Surrogate-model predictions

| formula | functional | remark | result |
|---|---|---|---|
| cubic KBr(110)/rhombohedral LaAlO$_3$(10-14) stack | ML-estimated r²SCAN+rVV10 | - | work per unit area to separate the interface into two free surfaces 0.44 J m-2 |
| full-Heusler Co$_2$FeAl(100)/cubic ScPt(111) stack | ML-estimated r²SCAN+rVV10 | - | work per unit area to separate the interface into two free surfaces 3.5 J m-2 |
| cementite-type Cr$_3$C(010)/cubic MgAg(110) stack | ML-estimated r²SCAN+rVV10 | - | work per unit area to separate the interface into two free surfaces 3.37 J m-2 |
| Cu(001) bonded to N-terminated Ti$_3$AlN(111) (antiperovskite structure) | ML-estimated r²SCAN+rVV10 | this method has passed no lab check, and failed one on pairs that react | reversible work per unit area to separate the interface into two free surfaces 2.84 J m-2 |